{"formula": "trigonal FrCsBeSnF6", "sg": "P3m1", "xc": "ML-HSE06", "estimated band gap [eV]": 5.64}
{"formula": "tetragonal Y2Sc2Tl2O", "sg": "I4/mmm", "xc": "ML-HSE06", "estimated band gap [eV]": 0.00}
{"formula": "tetragonal BaLa2Si2", "sg": "P4/mbm", "xc": "ML-HSE06", "estimated band gap [eV]": 0.00}
{"formula": "monoclinic Sr4SeSO6F4", "sg": "C2/m", "xc": "ML-HSE06", "estimated band gap [eV]": 6.05}
{"formula": "orthorhombic ZrWC4", "sg": "Pbam", "xc": "ML-HSE06", "estimated band gap [eV]": 0.00}
{"formula": "rhombohedral NaBaTiNbO6", "sg": "R3m", "xc": "ML-DD-r2SCANH with spin-orbit coupling", "estimated band gap [eV]": 4.09}
{"formula": "rhombohedral BaBiSbTe", "sg": "R3m", "xc": "ML-DD-RSH-CAM with spin-orbit coupling", "estimated band gap [eV]": 0.42}
{"formula": "trigonal Mg3VBSeO10", "sg": "P3_121", "xc": "ML-HSE06", "estimated band gap [eV]": 4.53}
{"formula": "monoclinic Ca3PbSe4", "sg": "P2/c", "xc": "ML-HSE06", "estimated band gap [eV]": 2.87}
{"formula": "monoclinic TbBi3S6", "sg": "P2_1/m", "xc": "ML-HSE06+D3", "remark": "4f levels left out", "estimated band gap [eV]": 1.79}
{"formula": "rhombohedral ScMoN3", "sg": "R3c", "xc": "ML-G0W0 with spin-orbit coupling", "estimated band gap [eV]": 1.97}
{"formula": "monoclinic AgZnGaS3", "sg": "Cm", "xc": "ML-DD-RSH-CAM with spin-orbit coupling", "estimated band gap [eV]": 2.54}
{"formula": "Ni5Cu2F12", "sg": "C2/m", "xc": "ML-HSE06", "estimated band gap [eV]": 2.25}
{"formula": "monoclinic Ca2Tl2O5", "sg": "Pm", "xc": "ML-HSE06", "estimated band gap [eV]": 1.68}
{"formula": "monoclinic Hf12O23", "sg": "Cm", "xc": "ML-DD-r2SCANH with spin-orbit coupling", "estimated band gap [eV]": 3.24}
{"formula": "CaLa3ReW3N4O28", "sg": "P21", "xc": "ML-HSE06", "estimated band gap [eV]": 4.35}